Machine-learning estimates, not calculations

surrogate r²SCAN+rVV10 run on P-31m BaSb2O6(10-12) on Pnma NaMgF3(101) finished: W_sep = 0.9 J/m²
surrogate r²SCAN+rVV10 run on Nb5Se4 (100) [I4/m] covered by HoRh (110) [Pm-3m] finished: W_sep = 1.54 J/m²
surrogate r²SCAN+rVV10 run on Fd-3m SrPd2(111) on P4/nmm PaAs2(001) finished: W_sep = 1.75 J/m²
surrogate r²SCAN+rVV10 run on C2/m Ni3Sn4(001) on R-3c LaCuO3(01-12) finished: W_sep = 2.92 J/m²
surrogate r²SCAN+rVV10 run on Cd (0001)/HfSiO4 (100) stack (remark: this method failed a lab check: a work of adhesion's change between two substrates) finished: W_sep = 0.49 J/m²
surrogate r²SCAN+rVV10 run on Cs2O (10-14) [R-3m] covered by KTbS2 (10-14) [R-3m] finished: W_sep = 0.7 J/m²
surrogate r²SCAN+rVV10 run on Si (100) [Fd-3m] covered by RuAs2 (101) [Pnnm] finished: W_sep = 2.29 J/m²
surrogate r²SCAN+rVV10 run on NaInSe2 (01-12) [R-3m] covered by Tb2O2Te (102) [I4/mmm] finished: W_sep = 0.57 J/m²